Surrogate-model predictions

At the surrogate HSE06 level, Si on Ga's site next to interstitial Ni in β-Ga2O3 (remark: shallow levels aren't counted) shows a +3/+2 ionization level above the VBM of 2.18 eV.
According to ML-predicted HSE06, interstitial F directly beside substitutional Ni on the B site in bulk hexagonal BN (remark: shallow levels aren't counted) has a transition level above valence band (-1/-2) of 3.3 eV.
According to ML-predicted HSE06, a nearest-neighbor pair of a Mn_i interstitial and a S atom occupying a Si site in diamond cubic Si in Fd-3m (remark: shallow levels aren't counted) has a +2/+1 level, VBM-referenced of 0.12 eV.
At the surrogate HSE06 level, a Cl_i interstitial beside Br on the O site in bixbyite Sc2O3 (remark: shallow levels aren't counted) shows an energy of the +1/0 transition above the valence band top of 3.51 eV.